Values estimated by a neural network for possibly hypothetical materials (not first-principles results)

When Te vacancy in BaCaTe2 in Fd-3m is calculated with ML-r2SCAN+rVV10 with HSE06 band edges (remark: further charges may be stable), the (0/1+) defect level above the top of the valence band is 2.0 eV.
When V3Ni12Al in P-6m2 is calculated with ML-r²SCAN, the plasma frequency ω_p is 2.0 eV.
We ran ML-r2SCAN with hybrid band edges on the Ge7Sn–amorphous Al0.9Si0.1O0.94N0.4 interface (remark: a learned potential made the glass; this method failed a lab check) and found that its conduction band offset (Al0.9Si0.1O0.94N0.4 relative to Ge7Sn) is 2.9 eV.
We ran ML-r²SCAN on monoclinic Sr2Hf14Al7Ga36 in Cm and found that its estimated VBM–CBM gap is 0.0 eV.
We ran ML-HSE06 + SOC on an Al0.75Ga0.25As0.1875P0.8125/AlP heterostructure, (001) orientation, at the in-plane lattice constant of GaAs0.0625P0.9375 (remark: this method failed a lab check) and found that its conduction-band edge of AlP above that of Al0.75Ga0.25As0.1875P0.8125 is -0.2 eV.
We ran ML-r2SCAN+rVV10 with HSE06 band edges on Pbcn Rh2S3(100) on Pbam PbZrO3(001) and found that its valence-band edge of Rh2S3 above that of PbZrO3 is 1.1 eV.
When the (11-22) surface of Sr3Mg2CdBe3Sb6 in P31m is calculated with ML-r²SCAN, the surface energy γ is 0.5 J/m².
When monoclinic SiTe3 in C2/m is calculated with ML-HSE, the estimated VBM–CBM gap is 0.5 eV.
We ran ML-r²SCAN on monoclinic GaAl2P3 in Cc and found that its static relative permittivity is 10.
When orthorhombic HfPN3 in Pnma is calculated with ML-TASK, the estimated VBM–CBM gap is 2.5 eV.
We ran ML-r2SCAN+rVV10 with HSE06 band edges on SmRh(110) (Pm-3m) on SnO2(110) (P4_2/mnm) (remark: this method failed a lab check; 4f levels left out) and found that its n-type SBH is -0.5 eV.
We ran ML-HSE on the oxygen vacancy (Vac_O) in monoclinic Mg2CdV2O8 in P2_1/c (remark: further charges may be stable) and found that its (1-/0) defect level above the top of the valence band is 4.2 eV.
When GeSiSbTe glass (atomic ratio Ge:Si:Sb:Te = 18:15:26:41) is calculated with ML-r2SCAN+D3 (remark: a learned potential made the glass), the energy of formation (E_form) is 0.1 eV atom⁻¹.
We ran ML-r2SCAN+rVV10 with HSE06 band edges on Zr3Te(100) (I-4) on SrHfO3(001) (Pnma) (remark: this method failed a lab check) and found that its n-type SBH is 1.0 eV.
We ran ML-r2SCAN and r2SCAN+rVV10 on tetragonal Ga2SeS2 in I4_1md and found that its static relative permittivity is 8.
We ran ML-r2SCAN+rVV10 on the monoclinic BaThN4 (101) surface in C2 and found that its vacuum work function is 2.2 eV.
When the monoclinic lanthanum hypophosphite (010) surface in C2/m (from the bulk band edges) is calculated with ML-HSE, the ionization potential (IP) is 7.9 eV.
When monoclinic Eu2PuMoO6 in C2/m is calculated with ML-r2SCAN+U, the E_form is -3.0 eV atom⁻¹.
When a β-Ga2O3/β-Al0.25Ga1.75O3 heterostructure, (−201) orientation, at the in-plane lattice constant of β-Al1.25In0.5Ga0.25O3 is calculated with an ML model of a dielectric-dependent hybrid + SOC (remark: this method failed a lab check), the valence-band edge of β-Ga2O3 above that of β-Al0.25Ga1.75O3 is 0.0 eV.
We ran ML-r²SCAN on triclinic Na3In(IO3)6 in P-1 and found that its E_form is -0.8 eV atom⁻¹.
We ran ML-r2SCAN+rVV10 on monolayer HfSe2 on Al(111) and found that its unrelaxed W_sep is 0.5 J/m².
We ran ML-r2SCAN+U on Fe2GaCrO6 in Cm and found that its hole effective mass m_p* is 5 m_0.
When In0.3125Ga0.6875As0.4375P0.5625/In0.375Ga0.625As on GaAs(001) is calculated with ML-HSE06 + SOC (remark: this method failed a lab check), the valence-band edge of In0.3125Ga0.6875As0.4375P0.5625 above that of In0.375Ga0.625As is -0.4 eV.
We ran ML-r²SCAN on orthorhombic W5Ir4Pd in Fmmm and found that its E_form is -0.2 eV atom⁻¹.